According to ML-r²SCAN+rVV10, amorphous Al64Ti29Y7 oxide (remark: a learned potential made the glass) has an energy of formation of -3.30 eV atom⁻¹.
According to ML-r²SCAN with HSE06 band edges, S on Zn's site in ZnBe2S3 (Cc) (remark: further charges may be stable) has a (0/-) acceptor level above the valence band of 2.24 eV.
According to ML-r2SCAN, MgZr2SnO6 (Cmc2_1, #36) has a predicted band gap of 3.07 eV.
According to ML-r2SCAN, crystalline SiYC2 on amorphous Al2O3 (remark: a learned potential made the glass; this method failed a lab check) has an effective gate work function φ_m,eff of 3.54 eV.
According to ML-r²SCAN with HSE06's shift, amorphous Nb35Ti28Sc20Ta17 oxide (remark: a learned potential made the glass; this method failed a lab check) has a predicted Tauc gap of 4.24 eV.
According to ML-HSE06, TlYV2O8 (P-3m1, #164) has an optical dielectric constant of 3.52.
At the ML-HSE06 level, K8As2Se (Immm, #71) shows a predicted band gap of 1.07 eV.
According to ML-DD-RSH-CAM, Mo_Mg in Mg3MoN4 (P2/c, #13) (remark: further charges may be stable) has a (+/0) donor level above the valence band of 2.16 eV.